- tetragonal ordered AgIn0.5Al0.5Te2 (space group I-4, #82), missing In atom, under the most favorable growth conditions for the defect: ML-r²SCAN+rVV10 with HSE06 band edges (remark: further charges may be stable) formation energy with the Fermi level at midgap 1.54 eV
- tetragonal SiS2 (space group I-42d, #122), N substitutional on Si: an ML model of the study of a defect (r²SCAN, against HSE06's band edges) (remark: further charges may be stable) ΔH_f of the defect at E_F = E_VBM + E_g/2 in its most favorable growth limit 4.06 eV
- orthorhombic Al6Sr2O11 (space group Pnnm, #58), Zr substitutional on O, under the most favorable growth conditions for the defect: ML-r²SCAN with HSE06 band edges (remark: further charges may be stable) formation energy with the Fermi level at midgap 2.62 eV
- Mg3HgTe4 (space group P-43m), F on Te's site: an ML model of the study of a defect (r²SCAN+rVV10, against HSE06's band edges, with one trapped carrier's self-interaction removed) (remark: further charges may be stable) ΔH_f of the defect at E_F = E_VBM + E_g/2 in its most favorable growth limit 1.68 eV
- monoclinic RbSbS2 (space group C2/c, #15), Sb self-interstitial, under the most favorable growth conditions for the defect: ML-r²SCAN with HSE06 band edges (remark: further charges may be stable) formation energy with the Fermi level at midgap 1.81 eV
- orthorhombic Sn2MgO5 (space group Cmcm, #63), N substitutional on O, under the most favorable growth conditions for the defect: ML-r²SCAN with HSE06 band edges (remark: further charges may be stable) formation energy with the Fermi level at midgap 3.05 eV
- monoclinic Ca5BaO6 (space group C2/m, #12), Ba-on-Ca antisite defect, under the most favorable growth conditions for the defect: ML-r²SCAN+rVV10 with HSE06 band edges (remark: further charges may be stable) formation energy with the Fermi level at midgap 0.65 eV
- Y3Au3Sb4 (space group I-43d), O on Sb's site, in the growth that favours it most: ML-r²SCAN with HSE06 band edges (remark: further charges may be stable) formation energy with the Fermi level at midgap 3.70 eV
- triclinic C18H22N4O6 (space group P-1, #2), B substitutional on C, under the most favorable growth conditions for the defect: ML-r²SCAN with HSE06 band edges (remark: further charges may be stable) formation energy with the Fermi level at midgap 2.10 eV
- trigonal Zn2Cu2ScYP4 (space group P3m1, #156), Si substitutional on P, under the most favorable growth conditions for the defect: ML-r²SCAN with HSE06 band edges (remark: further charges may be stable) formation energy with the Fermi level at midgap 0.57 eV
- monoclinic Ca8Ba7Sb3As8 (space group P21/c, #14), Ge substitutional on As, under the most favorable growth conditions for the defect: ML-r²SCAN+rVV10 with HSE06 band edges (remark: further charges may be stable) formation energy with the Fermi level at midgap 0.63 eV
- orthorhombic Ru2Ge3, H interstitial defect, under the most favorable growth conditions for the defect: ML-r²SCAN with HSE06 band edges (remark: further charges may be stable) formation energy with the Fermi level at midgap 1.35 eV
- GaY3N4 (space group P-43m), Y on Ga's site, in the growth that favours it most: ML-r²SCAN with HSE06 band edges (remark: further charges may be stable) formation energy with the Fermi level at midgap 0.57 eV
- orthorhombic Ti2BaO5 (space group Pnma, #62), Pm substitutional on Ba, under the most favorable growth conditions for the defect: ML-r²SCAN with HSE06 band edges (remark: further charges may be stable) formation energy with the Fermi level at midgap -1.25 eV
- tetragonal SnIn2MgAs4 (space group I-42m, #121), Li interstitial defect: an ML model of the study of a defect (r²SCAN+rVV10, against HSE06's band edges) (remark: further charges may be stable) ΔH_f of the defect at E_F = E_VBM + E_g/2 in its most favorable growth limit 0.09 eV
- monoclinic BaSi2O5, Br interstitial defect: an ML model of the study of a defect (r²SCAN, against HSE06's band edges) (remark: further charges may be stable) ΔH_f of the defect at E_F = E_VBM + E_g/2 in its most favorable growth limit 1.97 eV
- α-Mo3Bi2O12, Re substitutional on Mo: an ML model of the study of a defect (r²SCAN, against HSE06's band edges, with one trapped carrier's self-interaction removed) (remark: further charges may be stable) ΔH_f of the defect at E_F = E_VBM + E_g/2 in its most favorable growth limit 0.33 eV
- orthorhombic Sn3O2Br2 (space group Cmcm, #63), H interstitial defect: an ML model of the study of a defect (r²SCAN+rVV10, against HSE06's band edges) (remark: further charges may be stable) ΔH_f of the defect at E_F = E_VBM + E_g/2 in its most favorable growth limit 1.35 eV
- Ca2SnO4 (space group Pbam), Dy on Ca's site, in the growth that favours it most: ML-r²SCAN with HSE06 band edges (remark: further charges may be stable) formation energy with the Fermi level at midgap -0.79 eV
- LaNb7O12 (space group P21/c), Cl on O's site, in the growth that favours it most: ML-r²SCAN with HSE06 band edges (remark: further charges may be stable) formation energy with the Fermi level at midgap 1.52 eV
- monoclinic As2S3 (space group C2/m, #12), As self-interstitial, under the most favorable growth conditions for the defect: ML-r²SCAN+rVV10 with HSE06 band edges (remark: further charges may be stable) formation energy with the Fermi level at midgap 1.21 eV
- rhombohedral As2SSe2 (space group R3m, #160), Se-on-S antisite defect, under the most favorable growth conditions for the defect: ML-r²SCAN+rVV10 with HSE06 band edges (remark: further charges may be stable) formation energy with the Fermi level at midgap -0.04 eV
- monoclinic V2Zn4O9 (space group P21, #4), Li substitutional on Zn: an ML model of the study of a defect (r²SCAN, against HSE06's band edges, with one trapped carrier's self-interaction removed) (remark: further charges may be stable) ΔH_f of the defect at E_F = E_VBM + E_g/2 in its most favorable growth limit 0.55 eV
- roterbärite (PdCuBiSe3), Sb substitutional on Se, under the most favorable growth conditions for the defect: ML-r²SCAN with HSE06 band edges (remark: further charges may be stable) formation energy with the Fermi level at midgap 1.04 eV
- orthorhombic La2NHI2 (space group Ibam, #72), missing N atom: an ML model of the study of a defect (r²SCAN, against HSE06's band edges) (remark: further charges may be stable) ΔH_f of the defect at E_F = E_VBM + E_g/2 in its most favorable growth limit -0.74 eV
- triclinic Ga4Sr3O9 (space group P-1, #2), N interstitial defect: an ML model of the study of a defect (r²SCAN, against HSE06's band edges) (remark: further charges may be stable) ΔH_f of the defect at E_F = E_VBM + E_g/2 in its most favorable growth limit 4.13 eV
- monoclinic WNiO4 (space group P21/c, #14), Ac substitutional on O, under the most favorable growth conditions for the defect: ML-r²SCAN with HSE06 band edges (remark: further charges may be stable) formation energy with the Fermi level at midgap 2.95 eV
- tetragonal Sn2O5S (space group P-421c, #114), Fe substitutional on Sn: an ML model of the study of a defect (r²SCAN, against HSE06's band edges, with one trapped carrier's self-interaction removed) (remark: further charges may be stable) ΔH_f of the defect at E_F = E_VBM + E_g/2 in its most favorable growth limit 1.03 eV
- triclinic ordered Zn0.875Cd0.125Te0.5S0.5 (space group P-1, #2), N substitutional on Te, under the most favorable growth conditions for the defect: ML-r²SCAN+rVV10 with HSE06 band edges (remark: further charges may be stable) formation energy with the Fermi level at midgap 1.83 eV
- tetragonal SiSe2 (space group I-42d, #122), As interstitial defect: an ML model of the study of a defect (r²SCAN, against HSE06's band edges) (remark: further charges may be stable) ΔH_f of the defect at E_F = E_VBM + E_g/2 in its most favorable growth limit 2.01 eV
- monoclinic BeCu2SiTe2Se2 (space group C2, #5), H interstitial defect: an ML model of the study of a defect (r²SCAN+rVV10, against HSE06's band edges) (remark: further charges may be stable) ΔH_f of the defect at E_F = E_VBM + E_g/2 in its most favorable growth limit 1.35 eV
- monoclinic C14H18O7 (space group P21, #4), Fe interstitial defect: an ML model of the study of a defect (r²SCAN, against HSE06's band edges) (remark: further charges may be stable) ΔH_f of the defect at E_F = E_VBM + E_g/2 in its most favorable growth limit 3.64 eV